Predictions of a model fitted to DFT (not calculations).

1. Sn₃Th₂Ca₂ (I2₁3), (100) face: ML-r2SCAN meta-GGA surface energy σ 0.92 J m-2
2. CoAuSn4 (P4/mmm), (105) surface: ML-r2SCAN meta-GGA surface energy σ 0.61 J m-2